A fitted model's guesses for real and hypothetical materials

Q: What does ML-r²SCAN give for Th3Co3Sb4 [I-43d]?
A: The Young's modulus is 129 GPa.